Output of a DFT surrogate for possibly hypothetical materials:

Within ML-r2SCAN with HSE06 band edges, interstitial Li in SrMn2As2 (I4/mmm) (remark: further charges may be stable) is found to have a donor level (+/0) above E_v of 1.07 eV.
an AlNb/amorphous SiO₂ stack was studied in ML-r2SCAN (remark: a learned potential made the glass; this method failed a lab check), where its effective work function equals 4.00 eV.
Ba₆Bi₂Mo₃O₁₈ (R-3, no. 148) was studied in ML-r2SCAN, where its E_form equals -2.55 eV/atom.
The (110) surface of BaMn2Si2O7 (C2/c) (from the bulk band edges) was studied in ML-HSE06, where its ionization energy equals 5.95 eV.
Within ML-r2SCAN, Li2Sm2In15 (R-3m) is found to have a B_0 of 47.9 GPa.
V_Mo⁰ in Li₃Mg₂B₃Mo₃Au₄ (Cmcm, no. 63) (μ_Mo at the Mo-rich limit) was studied in ML-r2SCAN, where its formation energy equals 3.25 eV.
PbLa₂Sb₄ (100) (I-42d, no. 122) was studied in an ML model of the study of adsorption in HSE06+D4 (starting from r2SCAN's structures), where its E_ads(N) from HSE06+D4 equals 0.34 eV.
the Sr impurity in HCP Co at T = 650 K was studied in ML-r2SCAN, where its grain boundary segregation free energy equals -1.86 eV.
A dilute Zn solute in Ta (Pm-3n) was studied in ML-r2SCAN, where its impurity solution energy relative to its pure element equals 0.09 eV.
Within ML-r2SCAN, MgAl₃SiP₅ (P2₁, no. 4) is found to have an electronic part of the relative permittivity (ε_el) of 7.51.
Within ML-r2SCAN, a-SiO₂/a-HfO₂ (Ho oxide layer, 10.9×10¹⁴ cations cm⁻²) (remark: a learned potential made the glass; this method failed a lab check; the HfO2 is largely crystalline) is found to have a gate threshold voltage shift of -0.340 V.
dicalcium manganate (I4/mmm, no. 139) was studied in ML-r2SCAN+U and HSE06, where its electronic part of the relative permittivity (ε_el) equals 4.93.
Nᵢ in Ga₉Te₂SeI₂₁ (P-1, no. 2) was studied in an ML model of the study of a defect (r2SCAN+rVV10, against HSE06's band edges) (remark: further charges may be stable), where its mid-gap defect formation energy in the most favourable chemical-potential limit equals 3.24 eV.
Within ML-r2SCAN+U, LiY₇Mn₁₅TaO₃₂ (P1, no. 1) is found to have an estimated energy band gap of 0.49 eV.
an orthorhombic YF₃(111)/monoclinic Ga₄GeO₈(20-1) heterostructure was studied in ML-r2SCAN+rVV10 with HSE06 band edges, where its valence band step from Ga₄GeO₈ to YF₃ equals -1.68 eV.
an OsRu/amorphous SiO₂ stack was studied in ML-r2SCAN (remark: a learned potential made the glass), where its W_sep (unrelaxed) equals 0.88 J m⁻².